Estimates for ideal, clean interfaces

Crystal, Theory, Remark, Result
I41/amd Zr9S2(001) on P4/nmm HfSiS(001), ML-predicted r2SCAN+rVV10, -, separation work 2.1 J/m2
BaSb₂O₆(112̄0) on top of orthorhombic perovskite BaTiO₃(100), ML-predicted r2SCAN+rVV10, -, separation work 1.1 J/m2
Ti(0001) on B-ended HfB2(0001) (aluminium diboride structure), ML-predicted r2SCAN+rVV10, "this method has passed no lab check, and failed one on pairs that react", ideal work of separation (W_sep) 6.8 J/m2
YB₄(110) on top of Rh(111), ML-predicted r2SCAN+rVV10, -, separation work 4.2 J/m2
GeSe(100) on top of RbHoO₂(101̄4), ML-predicted r2SCAN+rVV10, -, separation work 0.5 J/m2
PdCu₃(110) on top of RuB₂(100), ML-predicted r2SCAN+rVV10, -, separation work 3.6 J/m2
Bi₂GeTe₄(0001) on top of RbNdS₂(0001), ML-predicted r2SCAN+rVV10, -, separation work 0.3 J/m2
P4/nmm NdOCl(001) on R-3m SmSI(0001), ML-predicted r2SCAN+rVV10, -, separation work 0.2 J/m2
hexagonal NbN(101̄1) on top of PdGe(011), ML-predicted r2SCAN+rVV10, -, separation work 2.8 J/m2
V(111) on top of Mg₂Sn(111), ML-predicted r2SCAN+rVV10, this method failed a lab check: work of separation, separation work 2.2 J/m2
Tl(101̄0) on top of Li₂ZrF₆(101̄0), ML-predicted r2SCAN+rVV10, this method failed a lab check: work of separation, separation work 0.2 J/m2
Pm-3m CuAu3(110) on P-3m1 Ba3MgNb2O9(10-12), ML-predicted r2SCAN+rVV10, this method failed a lab check: work of separation, separation work 1.2 J/m2
ScPd₃(110) on top of NdZn(100), ML-predicted r2SCAN+rVV10, -, separation work 3.4 J/m2
ZrGe(110) on top of ScAs(100), ML-predicted r2SCAN+rVV10, -, separation work 1.3 J/m2
Fdd2 Y3Ge5(001) on Fm-3m NaCl(100), ML-predicted r2SCAN+rVV10, this method failed a lab check: work of separation, separation work 0.3 J/m2
CaAg(001) on top of KH(110), ML-predicted r2SCAN+rVV10, this method failed a lab check: work of separation, separation work 0.8 J/m2